Surrogate-model predictions

At the ML-predicted r2SCAN+rVV10 level, cubic ScNiSb(110) with a monoclinic SrBi₂O₄(100) overlayer shows a work of separation per unit area of 1.07 J/m².